These calculated values have been blurred a little, so none is exact

Compound  Space group  System  Method  +1/0 charge-state transition energy above the VBM [eV]
wurtzite AlN  P63mc  Mg on the Al sublattice immediately neighbouring the H interstitial  approximate HSE06  0.35